Estimated by a model fitted to DFT

cubic MgS (100)/rhombohedral NaN3 (01-12) interface by ML-r2SCAN+rVV10 -> interfacial work of separation 0.5 J m⁻²
Fm-3m ErAs(100) on Fd-3m LiGa(100) by ML-r2SCAN+rVV10 -> interfacial work of separation 1.1 J m⁻²
CuPd (110)/W2C (101) (ζ-Fe2N structure) by ML-r2SCAN+rVV10 (remark: this method has passed no lab check, and failed one on pairs that react) -> interfacial work of separation 3.7 J m⁻²
tetragonal Bi2O2Se (101)/rhombohedral Bi2Te3 (0001) interface by ML-r2SCAN+rVV10 -> interfacial work of separation 0.3 J m⁻²
orthorhombic SrHfO3 (010)/cubic PbTiO3 (110) interface by ML-r2SCAN+rVV10 -> interfacial work of separation 1.6 J m⁻²
tetragonal HfH2 (101)/monoclinic ZnV2O6 (001) interface by ML-r2SCAN+rVV10 (remark: this method failed a lab check: work of separation) -> interfacial work of separation 1.9 J m⁻²
Al (111)/Cu2O (111) (cuprite structure) by ML-r2SCAN+rVV10 (remark: this method failed a lab check: a work of adhesion's change between two substrates) -> interfacial work of separation 2 J m⁻²
monoclinic Nb6C5 (11-1)/α-Ga (111) interface by ML-r2SCAN+rVV10 -> interfacial work of separation 2.9 J m⁻²
trigonal BeF2 (10-10)/tetragonal Li2CN2 (101) interface by ML-r2SCAN+rVV10 -> interfacial work of separation 0.6 J m⁻²
Na(110) on PbWO4(001) (scheelite structure) by ML-r2SCAN+rVV10 (remark: this method failed a lab check: a work of adhesion's change between two substrates) -> interfacial work of separation 0.8 J m⁻²
antifluorite Ir2P (100)/cubic NbRuSb (100) interface by ML-r2SCAN+rVV10 (remark: this method failed a lab check: work of separation) -> interfacial work of separation 4.1 J m⁻²
face-centered cubic Pd (100)/cubic V3Sb (110) interface by ML-r2SCAN+rVV10 -> interfacial work of separation 5.4 J m⁻²
Pm-3m TiRe(100) on P63/mmc Mg(0001) by ML-r2SCAN+rVV10 -> interfacial work of separation 3.3 J m⁻²
P63/mmc Er(0001) on I4/mmm MoSi2(001) by ML-r2SCAN+rVV10 -> interfacial work of separation 3.8 J m⁻²
B2 PrHg (110)/orthorhombic RuSb2 (110) interface by ML-r2SCAN+rVV10 (remark: this method failed a lab check: work of separation) -> interfacial work of separation 1.8 J m⁻²
Ti (0001)/LiAlO2 (100) (γ-LiAlO2 structure) by ML-r2SCAN+rVV10 (remark: this method failed a lab check: a work of adhesion's change between two substrates) -> interfacial work of separation 1.3 J m⁻²